A fitted model's guesses for possibly hypothetical materials.

With ML-r2SCAN+rVV10, we obtain for trigonal CaMg2As2(0001)/hexagonal WS2(0001) (remark: this method failed a lab check) a work of separation of 0.42 J/m².

Calculations on cubic LaTe(100)/tetragonal Cu2HgSiTe4(110) with ML-r2SCAN+rVV10 (remark: this method failed a lab check) yield a work of separation of 1.12 J/m².

With ML-r2SCAN+rVV10, we obtain for trigonal Te(10-10)/hexagonal WSe2(0001), coincidence cell 2 (remark: this method failed a lab check) a work of separation of 0.26 J/m².

Calculations on rhombohedral GeSb2Te4(0001)/cubic Pd3Sn(111) with ML-r2SCAN+rVV10 (remark: this method failed a lab check) yield a work of separation of 1.17 J/m².

Calculations on rhombohedral RbHoS2(10-14)/SiO2(101) [P41212] with ML-r2SCAN+rVV10 (remark: this method failed a lab check) yield a work of separation of 1.41 J/m².

Calculations on trigonal CaO2H2(0001)/orthorhombic InOF(100) with ML-r2SCAN+rVV10 (remark: this method failed a lab check) yield a work of separation of 0.62 J/m².

With ML-r2SCAN+rVV10, we obtain for fcc Pt(111)/trigonal AgScSe2(0001) (remark: this method failed a lab check) a work of separation of 1.46 J/m².

With ML-r2SCAN+rVV10, we obtain for cubic BaSnO3(110)/cubic SiGe(110) (remark: this method failed a lab check) a work of separation of 2.34 J/m².

With ML-r2SCAN+rVV10, we obtain for ferroelectric orthorhombic ZrO2(110)/β-Ba2TiO4(10-1) (remark: this method failed a lab check) a work of separation of 1.80 J/m².

Calculations on P63/mmc Ta2GaC(0001) on Fm-3m HfO2(111) with ML-r2SCAN+rVV10 (remark: this method failed a lab check) yield a work of separation of 2.04 J/m².

Calculations on tetragonal PrSF(001)/hexagonal WB2(0001) with ML-r2SCAN+rVV10 (remark: this method failed a lab check) yield a work of separation of 2.33 J/m².

Calculations on Fm-3m BaF2(111) on F-43m ZnTe(110) with ML-r2SCAN+rVV10 (remark: this method failed a lab check) yield a work of separation of 0.40 J/m².